Machine-learning estimates, not calculations

| compound | functional | remark | interfacial work of separation [J/m²] |
|---|---|---|---|
| Pnma PdSi(111) on Fm-3m CoSi2(111) | estimated r2SCAN+rVV10 | - | 2.45 |
| OsAl$_{2}$(001) with a TaRu(110) overlayer | estimated r2SCAN+rVV10 | this method failed a lab check: work of separation | 3.84 |